Estimates from a network trained on simulations for known or invented materials (not simulated directly):

BaAg₂Se₂ (barium silver selenide) (#154) by ML-r²SCAN+rVV10 -> hole effective mass m_h* 0.93 m_0
Ba₂SnBiSb (barium tin bismuth antimonide) (#59) by ML-hybrid DFT (HSE06) -> predicted band gap 0.00 eV
MnAlBO₄ (#157), temperature: 300 K by ML-r²SCAN+U -> κ_L (isotopically pure) 15.4 W/(m·K)
melt-quenched amorphous Si₀.₅₇Ba₀.₄₃O₀.₈₅N₀.₄₈ by ML-r²SCAN with HSE06's shift (remark: a learned potential made the glass; this method failed a lab check) -> predicted Tauc-plot optical bandgap 4.17 eV
Ba(IO3)2 (Pbcn) by ML-hybrid DFT (HSE06) -> predicted band gap 4.78 eV
Cu₈Ga₇RhO₁₆ (copper gallium rhodium oxide) (#12), vacancy-mediated oxygen self-diffusion, ion charge: -2, path: the easiest by ML-HSE06 on a learned potential's paths -> E_m 1.58 eV
CaHgTi2O6 (I-42m) by ML-DFT (r2SCAN) -> hole effective mass m_h* 2.02 m_0
Hf(0001) deposited on monoclinic tungsten trioxide-structured WO₃(001) by ML-r²SCAN+rVV10 (remark: this method failed a lab check) -> W_sep 3.58 J/m^2